Estimates from a network trained on simulations for known or invented materials.

With ML-r²SCAN, we obtain for TiZn4Si5Hg3O19 (space group P-43n, cubic) a bulk modulus of 107 GPa.
With ML-r²SCAN, we obtain for Mn2PtAl3 (space group R-3m, rhombohedral) a bulk modulus of 123 GPa.
Calculations on Y12Sb9Te2S (space group Cmmm) with ML-PBEsol yield a bulk modulus of 67 GPa.
With ML-r²SCAN, we obtain for Zr2Ga6Fe7Si4 (space group F-43m, cubic) a bulk modulus of 129 GPa.